Rough figures, taken from calculations and perturbed at random.

The approximate HSE06 hybrid DFT functional places the metastable E(+/0) - E$_{VBM}$ for a pair made of a gallium self-interstitial and a zinc dopant on a gallium site in wurtzite gallium nitride (remark: Zn_Ga–Ga_i(0) has rearranged away from the named sites) at about 2.57 eV.
What does approximate r2SCAN meta-GGA give for the metastable E(+/0) - E$_{VBM}$ of a pair made of the oxygen interstitial and the nitrogen interstitial in diamond cubic silicon? about 0.69 eV.
The value we adopt for the approximate HSE06 hybrid DFT metastable E(−/2−) - E$_{VBM}$ of a pair made of a scandium dopant on a hafnium site and a nitrogen dopant on an oxygen site in HfO$_{2}$ (hafnium oxide) (Pca2$_{1}$) is about 1.9 eV.
For a pair made of a titanium dopant on a hafnium site and an aluminum dopant on a hafnium site in polar orthorhombic hafnium oxide (Pca2$_{1}$) (remark: Al_Hf–Ti_Hf(-6) may not be converged), approximate HSE06 hybrid DFT gives the metastable E(5−/6−) - E$_{VBM}$ as about 5.8 eV.
With exchange and correlation described by approximate r2SCAN meta-GGA, the metastable E(+/0) - E$_{VBM}$ for a pair made of an indium dopant on a cadmium site and a gallium dopant on a cadmium site in cubic cadmium telluride is about 1.10 eV.
Applied to Ge on Y's site next to Si on Y's site in cubic Y2O3 (Ia-3), approximate r2SCAN meta-GGA gives the metastable acceptor ionization energy (0/−) as 4.72 eV.
Question: For a pair made of a vacancy on the yttrium sublattice and a silicon dopant on an yttrium site in cubic yttrium oxide (Ia$\bar{3}$), what is the metastable E(2−/3−) - E$_{VBM}$ in approximate r2SCAN meta-GGA? Answer: about 4.92 eV.
For a pair made of an oxygen self-interstitial and an oxygen self-interstitial in monoclinic gallium oxide, approximate HSE06 hybrid DFT gives the metastable E(2+/+) - E$_{VBM}$ as about 1.4 eV.
[approximate r2SCAN meta-GGA] The metastable E(2+/+) - E$_{VBM}$ for a vacancy on the sulfur sublattice in cubic zinc sulfide is 2.0 eV.
Checked the approximate HSE06 hybrid DFT metastable acceptor ionization energy (0/−) for the hydrogen interstitial in hexagonal lanthanum oxide and got 1.6 eV.
Question: For an oxygen divacancy in HfO$_{2}$ (hafnium oxide) (Pca2$_{1}$), what is the metastable E(3−/4−) - E$_{VBM}$ in approximate HSE06 hybrid DFT? Answer: about 5.3 eV.
What does approximate r2SCAN meta-GGA give for the metastable E(+/0) - E$_{VBM}$ of a pair made of a phosphorus dopant on a silicon site and a phosphorus dopant on a silicon site in zircon (ZrSiO$_{4}$)? about 5.0 eV.
System: a pair made of an yttrium dopant on a zirconium site and a silicon dopant on a zirconium site in monoclinic zirconia (remark: some electrons of Si_Zr–Y_Zr(-3) may be the host's own); functional: approximate r2SCAN meta-GGA; metastable E(2−/3−) - E$_{VBM}$: about 4.67 eV.
For a pair made of a scandium dopant on a zirconium site and a carbon dopant on an oxygen site in monoclinic zirconia, we find the approximate HSE06 hybrid DFT metastable E(−/2−) - E$_{VBM}$ to be 3.6 eV.
